Source of all values: a machine-learned model estimating the named method's output, not calculations or measurements. Some random noise has been added.

For barium on the zinc site next to tantalum at an interstitial site in zinc-blende ZnSe (F-43m), the ML-hybrid DFT (HSE06) binding energy of the complex for neutral pair from neutral constituents (positive if bound) is 0.5 eV.
This section concerns the ScPt/SiGe(100) interface with an extra Na atom between lattice sites (remark: an idealized interface), whose segregation energy per dopant atom in ML-DFT (r2SCAN) is -0.63 eV.
The relaxed work of separation (cost per unit area of detaching the film, with the impurity on the more favourable face) obtained with ML-r²SCAN+rVV10 for the Cu(111)-on-HfSiO$_4$(100) interface carrying 12.8 atoms of B per square nanometre (remark: this method failed a lab check: a work of adhesion's change between two substrates) is about 1.0 J m⁻².
For Ir(001) on TiO2-terminated BaTiO$_3$(001) with P impurities at 6.3e14 cm⁻² trapped beneath the film (remark: this method failed a lab check: a work of adhesion's change between two substrates), the relaxed adhesion energy (work per area to split the interface, minimized over which surface keeps the impurity) at the ML-r²SCAN+rVV10 level of theory is 0.99 J m⁻².
Here the segregation energy (negative when the best interface site is more stable than a site inside the semiconductor) for the ZrGe/Si(111) interface with an extra H atom between lattice sites (remark: an idealized interface) is given by ML-DFT (r2SCAN) as -1.1 eV.
The ML-DFT (r2SCAN) functional places the interface segregation energy for the C_i defect located at the Si(110)/NiP$_3$ boundary (remark: an idealized interface) at -1.6 eV.
With the ML-DFT (r2SCAN) functional, the segregation energy (dopant energy at the best interface site minus that inside the semiconductor) for a single Ru interstitial where Ir$_2$Si meets SiGe(100) (remark: an idealized interface) works out to -2.51 eV.
With ML-DFT (r2SCAN), the interfacial segregation energy (energy at the preferred interface site, taking the semiconductor interior as zero) for the Co_i defect at the interface of Si(111) with an overlayer of Hf$_3$Si$_2$ (U3Si2 type) (remark: an idealized interface) is -2.9 eV.
Using ML-DFT (r2SCAN), we find that the relaxed separation work for RuO$_2$(110) covered first with 0.58 ML of O and then with Pd(111) (remark: not checked against measurements) is 1.2 J m⁻².
What does ML-DFT (r2SCAN) give for the film-substrate work of separation (including relaxation, with the impurity remaining on the surface where it is more stable) of Sn(100) on LiNbO$_3$(11-20) with 10.6 atoms of F per square nanometre between them (remark: not checked against measurements)? 1.1 J m⁻².
ML-DFT (r2SCAN) | interstitial Fe at the junction of YIr$_2$ and Ge(110) (remark: an idealized interface) | dopant segregation energy (positive if the dopant prefers the semiconductor interior to every interface site) | -2.1 eV
Within ML-hybrid DFT (HSE06), the binding energy (positive if they attract) (between neutral defects) for the complex formed by an Y-on-Si substitution and a Sn-on-Si substitution in zinc blende Si<sub>0.5</sub>Ge<sub>0.5</sub> (ordered alloy) comes to 0.3 eV.
The ML-r²SCAN+rVV10 interfacial work of separation for an overlayer of AgMg(110) on MoB$_2$(10-14) with 4.3 atoms of S per square nanometre at the buried interface (remark: this method has passed no lab check, and failed one on pairs that react) is about 1.7 J m⁻².
